README: all listed values are machine-learned estimates of what the stated method would give and should not be cited as calculations or measurements. Some random noise has been added.

With the surrogate HSE06 functional, the binding energy (neutral pair relative to its separate neutral parts, positive if bound) for a defect pair in rutile GeO2 with an empty O lattice site next to Cd occupying one Ge site works out to 3.9 eV.
In the case of Bi substituting for C next to an interstitial Sc atom in 3C-SiC, the binding energy (neutral pair relative to its separate neutral parts, positive if bound) from surrogate HSE06 is -0.09 eV.
Modelling Li substituting for Sr immediately neighbouring substitutional Cu on the Sr site in tetragonal SrTiO3 with surrogate HSE06, one finds that the defect binding energy (pair and separate parts all uncharged, positive means bound) is 0.3 eV.
The surrogate HSE06 data give the binding energy (neutral pair relative to its separate neutral parts, positive if bound) for the nearest-neighbour pair of the Ni_Mo substitutional defect and an adsorbed Cl atom in monolayer MoSe2 as 1.5 eV.
Method: surrogate HSE06; property: association energy (energy released on pairing, with all species neutral); structure: a single Ni interstitial with a single Ga atom replacing Zr as its nearest neighbour in monoclinic ZrO2; value: 4.7 eV.
The surrogate HSE06 prediction for the defect binding energy (pair and separate parts all uncharged, positive means bound) of the 1NN complex of an adsorbed Ta atom with F at a site normally held by S in monolayer WS2 is 2.8 eV.
Property: defect-defect binding energy; system: one P atom in place of a host Sb atom and the N_i defect on neighbouring sites in zinc-blende GaSb (remark: all defects neutral); surrogate HSE06 value: 1.4 eV.
The surrogate HSE06 functional places the pair binding energy (energy of the isolated neutral defects minus that of the neutral pair) for an interstitial Cr atom next to the W-on-Ti substitution in rutile TiO2 at about 1.8 eV.
The table lists the surrogate HSE06 binding energy for substitutional As on the Ga site directly beside the Ti_i defect in crystalline InGaZnO4, with Ga and Zn ordered in rows (remark: all defects neutral) as 1.29 eV.
Going by surrogate HSE06, the pair dissociation energy (energy needed to split the neutral pair into isolated neutral defects) for one Pt atom in an interstitial position and Zn on the Ti sublattice side by side in rutile TiO2 should be 4.4 eV.
The binding energy (neutral pair relative to its separate neutral parts, positive if bound) that surrogate HSE06 assigns to substitutional P on the Se site immediately neighbouring the Pd interstitial in ZnSe is 2.2 eV.
